1. TiZnCo<sub>2</sub>Ni<sub>2</sub> in P-6m2: ML-DFT-r2SCAN bulk resistivity at room temperature 26.4 μΩ-cm
2. (210) D03 Fe<sub>3</sub>Ni surface: ML-DFT-r2SCAN workfunction 4.22 eV
3. La<sub>9</sub>In<sub>3</sub>MoSe<sub>2</sub>S<sub>18</sub> in P-3m1: ML-DFT-HSE06 ion-clamped dielectric constant 6.19
4. Au<sub>3</sub>NbTe<sub>4</sub> in P-43m, C incorporated on the Te sublattice (CTe): ML-r2SCAN+rVV10 with HSE06 band edges (remark: further charges may be stable) acceptor level (0/-) above E<sub>v</sub> 0.28 eV
5. La<sub>6</sub>Se<sub>2</sub>S in C2/m: ML-DFT-r2SCAN intraband plasma frequency 2.25 eV
6. amorphous silicon-carbon-nitrogen (74 at.% Si, 13 at.% C and 13 at.% N, 2.320 g/cc): ML-r2SCAN+rVV10 (remark: a learned potential made the glass) E 132 GPa
7. a-Te<sub>0.58</sub>Al<sub>0.19</sub>Bi<sub>0.14</sub>Pb<sub>0.09</sub>O<sub>x</sub>: ML-DFT-r2SCAN (remark: a learned potential made the glass) static dielectric constant 18.2
8. LaAl<sub>0.5</sub>Sc<sub>0.5</sub>O<sub>3</sub>/SrTiO<sub>3</sub> heterojunction, pseudomorphic on La<sub>0.5</sub>Bi<sub>0.5</sub>Al<sub>0.5</sub>Sc<sub>0.5</sub>O<sub>3</sub>(001): an ML model of a dielectric-dependent hybrid+SOC (remark: this method failed a lab check) VBO (LaAl<sub>0.5</sub>Sc<sub>0.5</sub>O<sub>3</sub> relative to SrTiO<sub>3</sub>) -0.27 eV
9. a-HfKLaO<sub>x</sub> (Hf:K:La = 78:13:9): ML-DFT-r2SCAN (remark: a learned potential made the glass) static dielectric constant 17.6
10. amorphous B51Nb29La20 oxide: ML-r2SCAN with HSE06's shift (remark: a learned potential made the glass; this method failed a lab check) estimated E<sub>Tauc</sub> 4.58 eV
11. CaSnSe<sub>2</sub> in Pm: ML-r2SCAN+rVV10 Tr(κ<sub>L</sub>)/3 of the isotopically pure material at 300 K (BTE, r2SCAN functional) 2.72 W m⁻¹ K⁻¹
12. Pd<sub>2</sub>TlO<sub>4</sub> in I4<sub>1</sub>/a: ML-r2SCAN+rVV10 estimated E<sub>gap</sub> 0.00 eV